Within ML-r²SCAN+rVV10, amorphous Al–P–O (21.1 at.% Al, 13.5 at.% P and 65.4 at.% O) (remark: a learned potential made the glass) is found to have a ρ of 2.71 g/cc.
amorphous Pb–B–Y–O (27.3 at.% Pb, 9.5 at.% B, 8.6 at.% Y and 54.5 at.% O) was studied in ML-r2SCAN meta-GGA (remark: a learned potential made the glass), where its dielectric constant κ (static) equals 17.7.